## strontium thorium phosphide (SrThP2) (I4_1/amd), for T = 300 K
ML-r2SCAN+rVV10 results
lattice thermal conductivity: 8.0 W/(m K)